Estimated by a model fitted to DFT

zinc-blende SiGe (F-43m), In on Ge's site next to interstitial Li, an ordered alloy
functional: estimated HSE06
E_bind (positive = bound) for EF = Ev + Eg/2: 0.49 eV